ML-r2SCAN+rVV10 predicts that WMo3Te6Se2 in P3m1 has a bulk modulus of 43.5 GPa.
ML-r2SCAN predicts that intermetallic ZrIn$_4$Zn$_5$ in Cmm2 has a bulk modulus of 75 GPa.
ML-r2SCAN gives Au2SiSb in R-3m a bulk modulus of 105 GPa.
ML-r2SCAN predicts that intermetallic BaPdAu$_2$ in C2/m has a bulk modulus of 68 GPa.
ML-r2SCAN gives NiZr3S6 in P-31c a bulk modulus of 68 GPa.
ML-r2SCAN predicts that La5Pd4S in Immm has a bulk modulus of 68 GPa.
ML-r2SCAN+rVV10 gives AgSnSe2 in I41/amd a bulk modulus of 68 GPa.
ML-r2SCAN gives the lanthanum samarium tantalum oxide LaSmTa$_2$O$_8$ in P2$_1$ a bulk modulus of 150 GPa.
ML-r2SCAN predicts that the strontium silver silicide Sr$_2$Ag$_2$Si in C2/c has a bulk modulus of 44.9 GPa.
ML-r2SCAN+rVV10 predicts that Cs2Tc2Cl3F7 in C2/m has a bulk modulus of 22.0 GPa.
ML-r2SCAN predicts that the holmium scandium carbide Ho$_2$Sc$_2$C$_3$ in I2$_1$3 has a bulk modulus of 97 GPa.
ML-r2SCAN predicts that intermetallic NiPt$_4$Ag in P6$_3$/m has a bulk modulus of 217 GPa.
ML-r2SCAN predicts that Nb2Ni14Se7S5 in P2221 has a bulk modulus of 90 GPa.
ML-r2SCAN gives CaLaAu2Ga4 in C2/m a bulk modulus of 76 GPa.
ML-r2SCAN+rVV10 predicts that TlGa$_2$Ge$_2$BiTe$_{11}$ in C2/c has a bulk modulus of 20.6 GPa.
ML-r2SCAN predicts that HfBiB$_2$RuPt$_2$ in Cm has a bulk modulus of 132 GPa.
ML-r2SCAN+rVV10 gives N$_5$H$_4$CuO$_4$ in P4$_1$2$_1$2 a bulk modulus of 27.0 GPa.
ML-r2SCAN predicts that Rh$_4$SrCs$_2$S$_6$O$_{27}$ in R3 has a bulk modulus of 61 GPa.
ML-r2SCAN gives La$_2$HfGaTe$_2$Rh in Cmce a bulk modulus of 71 GPa.
ML-r2SCAN predicts that the nickel antimonide Ni$_3$Sb$_5$ in Cmc2$_1$ has a bulk modulus of 97 GPa.
ML-r2SCAN predicts that Ga$_3$Cl$_2$Si$_4$ in C2/m has a bulk modulus of 31.0 GPa.
ML-r2SCAN predicts that intermetallic ScZr$_7$ in P$\bar{6}$m2 has a bulk modulus of 91 GPa.
ML-r2SCAN predicts that K$_4$VC$_6$N$_6$ in P2$_1$/c has a bulk modulus of 21.4 GPa.
ML-r2SCAN+rVV10 predicts that Sc$_4$Ho$_3$C$_2$Br$_6$F$_7$ in Pnma has a bulk modulus of 42.9 GPa.
ML-r2SCAN predicts that the nickel cobalt sulfide Ni$_3$Co$_3$S$_8$ in R$\bar{3}$m has a bulk modulus of 116 GPa.
ML-r2SCAN gives ZrCuZn3 in P21/m a bulk modulus of 117 GPa.
ML-r2SCAN gives Rh5TcZn4 in P4/mmm a bulk modulus of 211 GPa.
ML-PBEsol predicts that the cesium tantalum selenide CsTaSe$_2$ in P1 has a bulk modulus of 27.5 GPa.
ML-r2SCAN predicts that the manganese iron arsenide Mn$_4$Fe$_2$As$_5$ in Cmce has a bulk modulus of 73 GPa.
ML-r2SCAN gives intermetallic La$_2$MnRh$_4$Sn$_3$ in R3m a bulk modulus of 110 GPa.
ML-r2SCAN+U predicts that NaNi(CO3)(SeO3) in R3 has a bulk modulus of 66 GPa.
ML-r2SCAN gives the rubidium ruthenium oxide Rb$_4$RuO$_4$ in C2/m a bulk modulus of 33.0 GPa.